Predictions of a model fitted to DFT for possibly hypothetical materials

With ML-DFT-r2SCAN, we obtain for monoclinic Al3In2N5 (P2_1) a predicted band gap of 2.2 eV.

With ML-TASK, we obtain for KHgAsO4 (Pnma) a predicted band gap of 2.7 eV.

Calculations on monoclinic Al2MoTi8 (C2/m) with ML-DFT-r2SCAN yield a predicted band gap of 0.0 eV.

Calculations on La16Te8As6SeS (Pmn21) with ML-r²SCAN+rVV10 yield a predicted band gap of 0.0 eV.

With ML-DFT-r2SCAN, we obtain for Na4Si4B12Ge7 (P-43n) a predicted band gap of 1.6 eV.

Calculations on orthorhombic TcY2 (Pnma) with ML-DFT-r2SCAN yield a predicted band gap of 0.0 eV.

Calculations on triclinic Hg6UCa2K7Te10 (P-1) with ML-r²SCAN+rVV10 yield a predicted band gap of 0.6 eV.

With ML-r²SCAN+rVV10, we obtain for triclinic Bi29In31O (P1) a predicted band gap of 0.0 eV.

With ML-DFT-r2SCAN, we obtain for hexagonal Ca7K7Ge6 (P6_3/mmc) a predicted band gap of 0.0 eV.

With ML-r²SCAN+U, we obtain for rhombohedral W3Fe2O12 (R-3) a predicted band gap of 3.1 eV.

With ML-r²SCANh, we obtain for Y3Cu2Sb2 (R-3m) a predicted band gap of 0.0 eV.

With ML-r²SCAN+rVV10, we obtain for TiCu3P2 (P21/m) a predicted band gap of 0.0 eV.

With ML-DFT-r2SCAN, we obtain for Ba2CaAg3In4 (P-4m2) a predicted band gap of 0.0 eV.

With ML-DFT-r2SCAN, we obtain for orthorhombic KBiSO4Cl2 (P2_12_12_1) a predicted band gap of 4.5 eV.

With ML-DFT-r2SCAN, we obtain for tetragonal Sn2Ir2Ca (P4/nmm) a predicted band gap of 0.0 eV.

Calculations on Sr4IrBi2 (I-42d) with ML-DFT-r2SCAN yield a predicted band gap of 0.0 eV.